Learned estimates of DFT results for known or invented materials (not calculations)

With ML-r2SCAN+rVV10, we obtain for a-In26.9W4.4Ga3.3Sn2.2O63.1 (remark: a learned potential made the glass) a material density of 6.8 g/cm^3.